| crystal | space group | system | method | remark | result |
|---|---|---|---|---|---|
| Ca3Sc2MoO9 | C2/m | - | ML-hybrid DFT (HSE06) | - | electronic permittivity 4.33 |
| NdYSc2O6 | #31 | - | ML-hybrid DFT (HSE06) | - | electronic permittivity 4.14 |
| SnSe2 | #43 | (130)-oriented surface, from the bulk band edges | ML-DFT (r2SCAN) | - | ionization energy 6.22 eV |
| I4/mcm SrS2(112) contacted by Im-3m Nb(100) | - | - | ML-r2SCAN+rVV10 with HSE06 band edges | this method failed a lab check | electron barrier 0.92 eV |
| Zr6Rh5Cu | #65 | (001)-oriented surface | ML-DFT (r2SCAN) | - | work function 3.83 eV |
| MoS3 | #2 | - | ML-DFT (r2SCAN) | - | mean electron effective mass 0.86 m_e |
| TaMo2Se4S2 | #160 | - | ML-r2SCAN+rVV10 | - | formation energy -0.88 eV/atom |
| Y3Zr2PdF19 | #15 | F vacancy defect | ML-r2SCAN with HSE06 band edges | further charges may be stable | transition level above valence band (0/-1) 4.25 eV |
| LaInNbSi2 | #119 | - | ML-DFT (r2SCAN) | - | formation energy -0.48 eV/atom |
| MgZnSeS | #160 | - | ML-r2SCAN+rVV10 | - | mean electron effective mass 0.199 m_e |
| Na3LiAl4Zn4Te12 | #20 | (100)-oriented surface | an ML model of the study of adsorption in HSE06+D4 (starting from r2SCAN+rVV10's structures) | - | adsorption energy of O by HSE06+D4 0.78 eV |
| SBa3Pt8 | #160 | neutral Ba vacancy defect, Ba-rich conditions | ML-DFT (r2SCAN) | - | formation energy 2.87 eV |
| Sr0.5Pb0.5HfO3/LaScO3 interface, (001) orientation, at the in-plane lattice constant of PrScO3 | - | - | an ML model of a dielectric-dependent hybrid + spin-orbit coupling | this method failed a lab check | electron barrier from the first layer into the second 1.27 eV |
| Mg2SiGeF12 | #4 | - | ML-r2SCAN+U and HSE06 | - | static dielectric constant 4.88 |
| F-43m ZnSe(110)/I-42d CdGeAs2(110) junction | - | - | ML-r2SCAN+rVV10 with HSE06 band edges | - | valence offset (film less substrate) -0.99 eV |
| β-Al1.25In0.25Ga0.5O3/β-Al1.25Ga0.75O3 on β-Al0.75Ga1.25O3(010) | - | - | an ML model of a dielectric-dependent hybrid + spin-orbit coupling | this method failed a lab check | electron barrier from the first layer into the second 0.63 eV |
| F-43m BeSe(110) on a P-62m SrP(10-10) substrate | - | - | ML-r2SCAN+rVV10 | this method failed a lab check | work of separation 0.92 J/m² |
| Ba3Al2P4 | #15 | - | ML-DFT (r2SCAN) | - | formation energy -1.19 eV/atom |
| glassy Al-Bi-O-N (cation ratio Al:Bi = 77:23, N/(N+O) = 0.5) | - | - | ML-r2SCAN with HSE06's shift | a learned potential made the glass; this method failed a lab check | estimated Tauc gap 3.23 eV |
| glassy Al–Ge–Se (3 at.% Al, 37 at.% Ge and 60 at.% Se) | - | - | ML-DFT (r2SCAN) | a learned potential made the glass | static dielectric constant 12.4 |
| CoFe3Sc3TiO12 | #186 | - | ML-r2SCAN+U | - | formation energy -2.73 eV/atom |
| amorphous As96Sc4 oxynitride with 27% N | - | - | ML-DFT (r2SCAN) | a learned potential made the glass | formation energy -1.42 eV/atom |
| Ba0.5Sr0.5Sn0.5Ge0.5O3/PbGeO3 interface, (001) orientation, at the in-plane lattice constant of SrSnO3 | - | - | an ML model of a dielectric-dependent hybrid + spin-orbit coupling | this method failed a lab check | electron barrier from the first layer into the second -0.73 eV |
| In0.0625Al0.6875Ga0.25As/Hg0.0625Zn0.9375Se0.9375Te0.0625 interface, (001) orientation, at the in-plane lattice constant of GaAs | - | - | ML-HSE06 + spin-orbit coupling | this method failed a lab check | electron barrier from the first layer into the second -0.39 eV |